Estimated by a model fitted to DFT

ML-HSE06 predicts that silver replacing an aluminum atom next to a titanium atom occupying an aluminum site in α-Al2O3 (remark: shallow levels aren't counted) has a thermodynamic charge transition level (0/-1) from the valence band of 1.71 eV.